ML estimates for known or invented materials:

ML-DFT (r2SCAN) predicts that orthorhombic YbGa₂Ge₃ (130) (space group Cmc2₁, No. 36) has a surface energy γ of 0.74 J/m2.

ML-DFT (r2SCAN) gives the (100) surface of Gd2NbTa (space group Fm-3m) a surface energy γ of 1.07 J/m2.

ML-DFT (r2SCAN) gives monoclinic La₈CoRh₂Cu (10-2) (space group P2/m, No. 10) a surface energy γ of 0.71 J/m2.

ML-DFT (r2SCAN) predicts that the (010) surface of Fe3Ni2Ge6IrRh3 (space group Cc) has a surface energy γ of 1.45 J/m2.

ML-DFT (r2SCAN) predicts that monoclinic Sc₃SbSe₂ (110) (space group C2/c, No. 15) has a surface energy γ of 0.82 J/m2.

ML-DFT (r2SCAN) gives tetragonal RuRh₆Zn (110) (space group P4/mmm, No. 123) a surface energy γ of 2.36 J/m2.

ML-DFT (r2SCAN) gives the (211) surface of PuPt8 (space group I4/mmm) a surface energy γ of 1.77 J/m2.

ML-DFT (r2SCAN) predicts that tetragonal NbRh₂Pt₆ (100) (space group P4₂/mnm, No. 136) has a surface energy γ of 2.26 J/m2.

ML-DFT (r2SCAN) predicts that cubic GdNaCr₄S₈ (100) (space group F-43m, No. 216) has a surface energy γ of 0.67 J/m2.

ML-DFT (r2SCAN) predicts that the (100) surface of Y3Ge (space group Pm-3n) has a surface energy γ of 0.96 J/m2.

ML-DFT (r2SCAN) predicts that monoclinic KAg₂TaS₄ (110) (space group C2/m, No. 12) has a surface energy γ of 0.19 J/m2.

ML-DFT (PBEsol) predicts that orthorhombic Zn₂As₃O₅N₃ (010) (space group Cmc2₁, No. 36) has a surface energy γ of 0.67 J/m2.